Task: estimate the ML-r2SCAN shifted to the HSE06 gap result for SrP2S6 in C2/c.
Answer: n at 589 nm 2.39